Estimated by a model fitted to DFT

ML-r2SCAN+rVV10 predicts that R-3m PtCoO2(0001) on Fd-3m MgCu2(110) has a work of separation per unit area of 4.76 J m-2.
ML-r2SCAN+rVV10 predicts that hexagonal Pt$_{2}$Si$_{3}$(0001) grown on tetragonal HfSiS(001) has a work of separation per unit area of 0.87 J m-2.
ML-r2SCAN+rVV10 predicts that Cmcm Zr3AlN(010) on I4/mmm MoSi2(001) has a work of separation per unit area of 4.17 J m-2.
ML-r2SCAN+rVV10 predicts that B1 neodymium monosulfide (100) grown on cubic gallium arsenide (100) (remark: this method failed a lab check: work of separation) has a work of separation per unit area of 1.36 J m-2.
ML-r2SCAN+rVV10 gives Fm-3m Fe3Al(100) on P-4m2 InGaSb2(001) [zincblende (100)] (remark: this method failed a lab check: work of separation) a work of separation per unit area of 2.54 J m-2.
ML-r2SCAN+rVV10 gives B2 NdCd(110) grown on hexagonal zirconium(10$\bar{1}$0) a work of separation per unit area of 2.56 J m-2.
ML-r2SCAN+rVV10 predicts that cubic aluminum arsenide (111)A grown on orthorhombic silver copper sulfide (001) has a work of separation per unit area of 2.07 J m-2.
ML-r2SCAN+rVV10 gives trigonal discandium carbide (01$\bar{1}$1) grown on tetragonal Nb$_{4}$O$_{5}$(101) a work of separation per unit area of 2.67 J m-2.
ML-r2SCAN+rVV10 gives antifluorite dirhodium phosphide (110) grown on cubic scandium dodecaboride (100) a work of separation per unit area of 3.04 J m-2.
ML-r2SCAN+rVV10 gives Pm-3m LaZn(100) on C2/m Ga2O3(100) (remark: this method failed a lab check: work of separation) a work of separation per unit area of 1.67 J m-2.
ML-r2SCAN+rVV10 predicts that cuprite cuprous oxide (111) grown on orthorhombic CaNb$_{2}$O$_{4}$(010) has a work of separation per unit area of 1.42 J m-2.
ML-r2SCAN+rVV10 gives body-centered cubic vanadium(111) grown on cubic scandium trialuminide (111) a work of separation per unit area of 3.34 J m-2.
ML-r2SCAN+rVV10 gives Fm-3m Rh(111) on Cmce Ga(001) a work of separation per unit area of 3.7 J m-2.
ML-r2SCAN+rVV10 predicts that cubic Ni$_{3}$Ge(100) grown on cubic LaRu$_{2}$(100) has a work of separation per unit area of 3.97 J m-2.
ML-r2SCAN+rVV10 predicts that B1 neodymium monotelluride (100) grown on cubic iridium(111) has a work of separation per unit area of 2.73 J m-2.
ML-r2SCAN+rVV10 predicts that I41md NbAs(001) on Fm-3m PbS(100) (remark: this method failed a lab check: work of separation) has a work of separation per unit area of 2.93 J m-2.